Estimates from a network trained on simulations for materials that may not exist

ML-r²SCAN+rVV10 predicts that Cmcm Sr₂Ta₂O₇(010) on a R3̄m Bi₂Te₃(0001) substrate (remark: this method failed a lab check) has a work of separation of 0.33 J/m². ML-r²SCAN+rVV10 predicts that Si in dilute solid solution in Sb in C2/m has a heat of solution from its element of 0.63 eV. ML-r²SCAN predicts that amorphous As31B38Se31 (remark: a learned potential made the glass) has a static dielectric constant of 11.1. ML-HSE gives VBiSe₃S in P1 an electronic permittivity of 12.0. ML-r²SCAN+rVV10 gives the PtTe₂/single-layer SnS junction a unrelaxed work of separation of 0.36 J/m². ML-r²SCAN with HSE06 band edges gives V_Cd in BaCd₃O₄ in Cmmm (in the growth that favours it most) (remark: further charges may be stable) a formation energy with Fermi level in mid gap of 2.39 eV. ML-r²SCAN+rVV10 with HSE06 band edges gives F4̄3m InSb(110)/Fd3̄m ZnAl₂S₄(100) a valence offset (film less substrate) of 2.24 eV. ML-r²SCAN+rVV10 gives Bi and Ge on each other's sites in Bi2GeTe4 in R-3m (charge: 0) an energy to exchange two nearby atoms of 0.04 eV.